Task: estimate the ML-r²SCAN result for AmCu8Ag2Ir10 [Pma2].
Answer: elastic modulus c44 80.9 GPa